Approximate values: calculated results with some random noise added.

The entry for BiOCl on CdI2 (remark: this method failed a lab check: barrier for holes) records the approximate r2SCAN+rVV10 with HSE06 band edges hole barrier from the lower sheet into the upper as about 1.6 eV.
[approximate HSE06] The binding energy (positive if they attract) (Al_Zr(-1) + Mg_Zr(-2) → Al_Zr–Mg_Zr(-3)) for the aluminum-magnesium pair ($\mathrm{Al_{Zr}}$–$\mathrm{Mg_{Zr}}$) in monoclinic zirconia is about 0.23 eV.
Using approximate HSE06, we find that the binding energy (positive if they attract) (between neutral defects) for the gallium-oxygen pair ($\mathrm{Ga_{In}}$–$\mathrm{O_{i}}$) in bixbyite indium oxide (Ia$\bar{3}$, cubic) is 0.12 eV.
In this work, the hole barrier from the first layer into the second for an In$_{x}$Al$_{1-x}$As (x = 0.75)/In$_{0.375}$Al$_{0.625}$As$_{0.6875}$Sb$_{0.3125}$ heterostructure, pseudomorphic on GaSb(001) at the approximate HSE06 with spin–orbit coupling level is about -0.32 eV.
The approximate HSE06 data give the metastable transition level below conduction band (+1/0) for the carbon-carbon pair ($\mathrm{C_{Al}}$–$\mathrm{C_{Al}}$) in α-alumina (R$\bar{3}$c, rhombohedral) (remark: the host may rearrange around C_Al–C_Al(0); C_Al–C_Al(0) may not be converged) as about 6.77 eV.
For the metastable transition level below conduction band (+3/+2) of the lanthanum-sulfur pair ($\mathrm{La_{Hf}}$–$\mathrm{S_{O}}$) in monoclinic hafnium oxide (P2$_{1}$/c, monoclinic) (remark: the host may rearrange around La_Hf–S_O(+3); a level of La_Hf–S_O may be missing), approximate HSE06 yields 3.15 eV.
In this work, the hole barrier for a Zr$_{2}$Si/Si (110) stack, with interfacial Au (remark: this method failed its lab check) at the approximate r2SCAN with HSE06 band edges level is 0.23 eV.
Our approximate r2SCAN estimate of the upper bound on the migration barrier (in all three dimensions) for In migration by the vacancy mechanism in Al2O3 (C2/m, θ-phase, on Al's site, paired with a vacancy of Al, charge -3) is 3.15 eV.
Question: For the carbon-oxygen pair ($\mathrm{C_{B}}$–$\mathrm{O_{N}}$) in hexagonal boron nitride, what is the transition level above valence band (+2/+1) in approximate r2SCAN? Answer: about 1.33 eV.
Evaluating the segregation energy from the bulk for the In_Si defect coordinated to 3 Ge and 1 Si at site 2 in plane 3 of Si$_{0.5}$Ge$_{0.5}$/a-Ni$_{0.50}$(Si,Ge)0.50 junction sample 4 with approximate r2SCAN (VASP, relaxed, spin orbit: False) gives -0.28 eV.
The short answer is that the approximate r2SCAN+rVV10 with HSE06 band edges electron barrier from the lower sheet into the upper for BN on ZrNBr is 3.41 eV.
Turning to 1L-HfSSe/1L-PtTeS (remark: this method failed a lab check: barrier for holes), the approximate r2SCAN+rVV10 with HSE06 band edges hole barrier from the lower sheet into the upper amounts to -0.06 eV.
If you need the electron barrier from the lower sheet into the upper for 1L-HfSSe/1L-MoSe$_{2}$, approximate r2SCAN+rVV10 with HSE06 band edges gives -1.08 eV.
Here the migration barrier (in all three dimensions) for Br migration by the interstitial mechanism in BeO (P63mc, wurtzite, charge -1) is given by approximate r2SCAN as about 2.8 eV.
Evaluating the segregation energy from the bulk for B substituting for Si in atomic layer 2 of the interface between amorphous Ti$_{0.50}$Si$_{0.50}$ and Si (site 2, coordinated by 1 Ti and 3 Si, sample 16) with approximate r2SCAN (VASP, relaxed) gives -0.7 eV.
Based on approximate HSE06, the transition level above valence band (+4/+3) for C on N's site next to Li on Al's site in wurtzite AlN (P63mc) (remark: C_N–Li_Al(+4) can rearrange into a lower defect; C_N–Li_Al(+4) may not be converged; C_N–Li_Al(+3) can rearrange into a lower defect; C_N–Li_Al can rearrange into a lower defect) is estimated at 0.77 eV.
For the magnesium-tantalum pair ($\mathrm{Mg_{Hf}}$–$\mathrm{Ta_{Hf}}$) in ordered Hf$_{0.5}$Zr$_{0.5}$O$_{2}$ (Pc, monoclinic, atomically ordered alloy) (remark: the host may rearrange around Mg_Hf–Ta_Hf(+1)), we find the approximate HSE06 transition level below conduction band (+1/0) to be about 4.63 eV.
Entry for P for Si in plane 4 (site 1, with 1 Ge and 3 Si as neighbours) at a contact of amorphous Ti0.50(Si,Ge)0.50 on Si0.5Ge0.5, sample 2: approximate r2SCAN (Ansatz, unrelaxed) segregation energy from the bulk = about -0.4 eV.
